Estimates for ideal, clean interfaces

According to surrogate r2SCAN+rVV10, Pd(111) bonded to MoC(10−11) (remark: this method has passed no lab check, and failed one on pairs that react) has a work of separation of 4.09 J/m2.
According to surrogate r2SCAN+rVV10, a Ta3AlC2(0001) (P63/mmc)/ZrSi2(010) (Cmcm) stack has a work of separation of 5.41 J/m2.
According to surrogate r2SCAN+rVV10, a NbO(100) (Pm-3m)/SiTe2(01-11) (P-3m1) stack has a work of separation of 2.65 J/m2.
At the surrogate r2SCAN+rVV10 level, P6/mmm YCu5(10-10) on Fm-3m LiI(100) (remark: this method failed a lab check: work of separation) shows a work of separation of 0.59 J/m2.
At the surrogate r2SCAN+rVV10 level, a GaBO3(10-11) (R-3c)/CdTe(110) (F-43m) stack shows a work of separation of 0.42 J/m2.
At the surrogate r2SCAN+rVV10 level, a Nb3Ge(110) (Pm-3n)/TaB2(10-11) (P6/mmm) stack shows a work of separation of 4.31 J/m2.
According to surrogate r2SCAN+rVV10, a TaC(100) (Fm-3m)/PbCl2(001) (Pnma) stack (remark: this method failed a lab check: work of separation) has a work of separation of 0.53 J/m2.
According to surrogate r2SCAN+rVV10, I4/mmm In(110) on C2/c BiVO4(010) (remark: this method failed a lab check: work of separation) has a work of separation of 0.62 J/m2.
According to surrogate r2SCAN+rVV10, Pm-3m Pd3Sn(111) on R-3 CaPdF6(11-20) (remark: this method failed a lab check: work of separation) has a work of separation of 1.08 J/m2.
At the surrogate r2SCAN+rVV10 level, C2/m Nb2Se(001) on R-3m CuGaO2(11-20) (remark: this method failed a lab check: work of separation) shows a work of separation of 1.01 J/m2.
According to surrogate r2SCAN+rVV10, P4/mmm SrNb4O6(001) on Fm-3m Co2FeAl(100) has a work of separation of 2.87 J/m2.
According to surrogate r2SCAN+rVV10, Fd-3m LaRh2(111) on I4/mcm W5Si3(101) has a work of separation of 3.25 J/m2.